Surrogate-model predictions

With surrogate r2SCAN+rVV10, we obtain for a Co2MnSi (111)/Ta2Ni (211) junction a W_sep of 5.11 J/m2.
With surrogate r2SCAN+rVV10, we obtain for a K2Pt (110)/GdAlO3 (001) junction a W_sep of 0.9 J/m2.
With surrogate r2SCAN+rVV10, we obtain for a NbO (100)/TaSi2 (0001) junction a W_sep of 4.23 J/m2.
With surrogate r2SCAN+rVV10, we obtain for a WP2 (010)/HfRu (110) junction a W_sep of 2.91 J/m2.
With surrogate r2SCAN+rVV10, we obtain for Ni(111) on HfGeO4(001) (scheelite structure) (remark: this method failed a lab check: a work of adhesion's change between two substrates) a W_sep of 1.31 J/m2.
With surrogate r2SCAN+rVV10, we obtain for an YAg (100)/BaZrO3 (100) junction (remark: this method failed a lab check: work of separation) a W_sep of 1.8 J/m2.
Calculations on a CoGa (111)/NaInSe2 (10-11) junction with surrogate r2SCAN+rVV10 (remark: this method failed a lab check: work of separation) yield a W_sep of 1.42 J/m2.
With surrogate r2SCAN+rVV10, we obtain for a Nb3Sn (110)/Ru2B3 (10-10) junction a W_sep of 5.35 J/m2.
Calculations on a Cs2Se3 (110)/SrMg2Sb2 (0001) junction with surrogate r2SCAN+rVV10 yield a W_sep of 0.37 J/m2.
Calculations on I4/mmm Ca4Sb2O(001) on P4/nmm SrHCl(001) with surrogate r2SCAN+rVV10 yield a W_sep of 0.23 J/m2.
Calculations on a Cu2GeTe3 (010)/Ba2ZnO3 (001) junction with surrogate r2SCAN+rVV10 (remark: this method failed a lab check: work of separation) yield a W_sep of 0.91 J/m2.
With surrogate r2SCAN+rVV10, we obtain for a Ta3B2 (100)/Hf2Ge (101) junction a W_sep of 4.21 J/m2.